1. amorphous Hf83Zr17 oxide: ML-r2SCAN with HSE06's shift (remark: a learned potential made the glass; this method failed a lab check) estimated band gap energy by the Tauc method 5.33 eV
2. a-Ge–Si–Te–Se (21 at.% Ge, 3 at.% Si, 14 at.% Te and 62 at.% Se): ML-r2SCAN with HSE06's shift (remark: a learned potential made the glass; this method failed a lab check) estimated band gap energy by the Tauc method 1.43 eV
3. amorphous zirconium titanium hafnium oxide (Zr0.83Ti0.14Hf0.03O2): ML-r2SCAN with HSE06's shift (remark: a learned potential made the glass; this method failed a lab check) estimated band gap energy by the Tauc method 4.49 eV
4. a-SiScGeOx (Si:Sc:Ge = 68:17:15): ML-r2SCAN with HSE06's shift (remark: a learned potential made the glass; this method failed a lab check) estimated band gap energy by the Tauc method 6.16 eV
5. a-AlYNbSiOx (Al:Y:Nb:Si = 36:27:27:10): ML-r2SCAN with HSE06's shift (remark: a learned potential made the glass; this method failed a lab check) estimated band gap energy by the Tauc method 4.59 eV
6. a-HfSiLaOx (Hf:Si:La = 51:36:13): ML-r2SCAN with HSE06's shift (remark: a learned potential made the glass; this method failed a lab check) estimated band gap energy by the Tauc method 5.91 eV
7. a-As–Te–Se (16 at.% As, 16 at.% Te and 68 at.% Se): ML-r2SCAN with HSE06's shift (remark: a learned potential made the glass; this method failed a lab check) estimated band gap energy by the Tauc method 1.17 eV
8. amorphous Hf65Sc20Al15 oxynitride with 50% N: ML-r2SCAN with HSE06's shift (remark: a learned potential made the glass; this method failed a lab check) estimated band gap energy by the Tauc method 3.34 eV
9. a-Hf-Ti-Si-O-N (cation ratio Hf:Ti:Si = 46:41:13, N/(N+O) = 0.07): ML-r2SCAN with HSE06's shift (remark: a learned potential made the glass; this method failed a lab check) estimated band gap energy by the Tauc method 3.88 eV
10. a-Ag–As–S (57 at.% Ag, 14 at.% As and 29 at.% S): ML-r2SCAN with HSE06's shift (remark: a learned potential made the glass; this method failed a lab check) estimated band gap energy by the Tauc method 1.14 eV
11. a-Ge–Se–S (22 at.% Ge, 51 at.% Se and 27 at.% S): ML-r2SCAN with HSE06's shift (remark: a learned potential made the glass; this method failed a lab check) estimated band gap energy by the Tauc method 1.94 eV
12. amorphous Fe62In38 oxide: ML-r2SCAN with HSE06's shift (remark: a learned potential made the glass; this method failed a lab check) estimated band gap energy by the Tauc method 3.14 eV
13. a-GaGeSe (atomic ratio Ga:Ge:Se = 30:10:60): ML-r2SCAN with HSE06's shift (remark: a learned potential made the glass; this method failed a lab check) estimated band gap energy by the Tauc method 1.66 eV
14. a-HfZrAlWOx (Hf:Zr:Al:W = 38:27:27:8): ML-r2SCAN with HSE06's shift (remark: a learned potential made the glass; this method failed a lab check) estimated band gap energy by the Tauc method 4.46 eV
15. a-AlNaSiOx (Al:Na:Si = 62:21:17): ML-r2SCAN with HSE06's shift (remark: a learned potential made the glass; this method failed a lab check) estimated band gap energy by the Tauc method 5.55 eV
16. amorphous Ti74Hf26 oxynitride with 48% N: ML-r2SCAN with HSE06's shift (remark: a learned potential made the glass; this method failed a lab check) estimated band gap energy by the Tauc method 2.96 eV
17. a-SiMgAlOx (Si:Mg:Al = 43:39:18): ML-r2SCAN with HSE06's shift (remark: a learned potential made the glass; this method failed a lab check) estimated band gap energy by the Tauc method 5.84 eV
18. amorphous Si9Se76Te15: ML-r2SCAN with HSE06's shift (remark: a learned potential made the glass; this method failed a lab check) estimated band gap energy by the Tauc method 1.18 eV
19. amorphous zirconium germanium oxide (Ge/(Zr+Ge) = 0.43): ML-r2SCAN with HSE06's shift (remark: a learned potential made the glass; this method failed a lab check) estimated band gap energy by the Tauc method 5.16 eV
20. amorphous Si46Ge13S27Te14: ML-r2SCAN with HSE06's shift (remark: a learned potential made the glass; this method failed a lab check) estimated band gap energy by the Tauc method 1.24 eV
21. amorphous Sn59Si33W8 oxide: ML-r2SCAN with HSE06's shift (remark: a learned potential made the glass; this method failed a lab check) estimated band gap energy by the Tauc method 3.47 eV
22. amorphous La50Al44Zr6 oxide: ML-r2SCAN with HSE06's shift (remark: a learned potential made the glass; this method failed a lab check) estimated band gap energy by the Tauc method 5.55 eV
23. a-Al-Si-B-O-N (cation ratio Al:Si:B = 43:43:14, N/(N+O) = 0.25): ML-r2SCAN with HSE06's shift (remark: a learned potential made the glass; this method failed a lab check) estimated band gap energy by the Tauc method 5.56 eV
24. amorphous P29Se42Te29: ML-r2SCAN with HSE06's shift (remark: a learned potential made the glass; this method failed a lab check) estimated band gap energy by the Tauc method 1.03 eV